AlAs1−xSbx (x = 0.0625)/Ge1−xSnx (x = 0.03125) interface, coherently strained to (001)-oriented GaAs0.875P0.125 / ML-HSE06 with spin–orbit coupling (remark: this method failed a lab check) / barrier height for holes going from AlAs0.9375Sb0.0625 to Ge0.96875Sn0.03125 -1.14 eV
rhombohedral As3BaCa4Mn2P3Ra2 (R3), point defect Sr_Mn / ML-r2SCAN+rVV10 with HSE06 band edges (remark: further charges may be stable) / acceptor ionization energy (0/-) 1.44 eV
a-Hf0.8P0.2O2.1/GaSb interface / ML-r2SCAN with hybrid band edges (remark: a learned potential made the glass; this method failed a lab check) / conduction band offset (barrier for electrons) 2.65 eV
monoclinic CN3V12 (P2), (10-1)-oriented surface / ML-PBEsol / vacuum work function 3.85 eV